Machine-learning estimates, not calculations

{"compound": "LuPd(110)/Nb5Se4(100)", "method": "ML-r2SCAN+rVV10", "work of separation W_sep [J/m²]": 1.16}
{"compound": "LaGa2(10-11)/NiSi(001)", "method": "ML-r2SCAN+rVV10", "work of separation W_sep [J/m²]": 2.31}
{"compound": "Co2AlSi2(0001)/YPt3(111)", "method": "ML-r2SCAN+rVV10", "work of separation W_sep [J/m²]": 3.22}
{"compound": "Co2MnGe(100)/tetragonal YSi2(001)", "method": "ML-r2SCAN+rVV10", "work of separation W_sep [J/m²]": 4.91}
{"compound": "RuO2(110)/SiC(110) [F-43m]", "method": "ML-r2SCAN+rVV10", "remark": "this method failed a lab check: work of separation", "work of separation W_sep [J/m²]": 3.4}
{"compound": "I4/mmm Ba2HfS4(001) on Fm-3m K2Te(110)", "method": "ML-r2SCAN+rVV10", "work of separation W_sep [J/m²]": 0.33}
{"compound": "P-3m1 TiTe2(0001) on Pna21 ZnGeN2(100)", "method": "ML-r2SCAN+rVV10", "remark": "this method failed a lab check: work of separation", "work of separation W_sep [J/m²]": 0.58}
{"compound": "Hf2Te(100)/PdCu3(110)", "method": "ML-r2SCAN+rVV10", "work of separation W_sep [J/m²]": 2.57}